Machine-learning estimates, not calculations

crystal  symmetry  system  method  result
polar orthorhombic HfO2  -  complex of Se occupying one O site and the Mg-on-Hf substitution at nearest-neighbour separation  ML-HSE06  binding energy for E_F pinned at the host's own trapped hole's level 2.5 eV
monoclinic ZrO2  P21/c  nearest-neighbour pair of the Al_Zr substitutional defect and the Cu_Zr substitutional defect  estimated HSE06  Fermi-level-dependent binding energy at the host's own trapped hole's level 0.85 eV
monoclinic Ga2O3  -  Li on the Ga sublattice and an extra F atom between lattice sites side by side  ML-HSE06  binding energy of the -3 complex -0.35 eV
α-Al2O3  -  hafnium at an aluminum site paired with substitutional antimony on the aluminum sublattice  surrogate HSE06  binding energy for all-neutral constituents 1.34 eV
silicon  -  nearest-neighbour configuration of a single Co interstitial and an extra Si atom between lattice sites  estimated HSE06  neutral complex dissociation energy 1.56 eV
4H-SiC  P63mc  Sb_C substitution paired with an extra, interstitial O atom  ML-predicted HSE06  binding energy of the complex formed via Sb_C(+1) + O_i(0) → Sb_C–O_i(+1) 0.12 eV
HfZrO4  Pc  nearest-neighbor pair of Zn replacing a Zr atom and substitutional Y on the Zr sublattice, an ordered alloy  ML-estimated HSE06  binding energy (positive if they attract) (Fermi level at the host's own trapped hole's level) 0.74 eV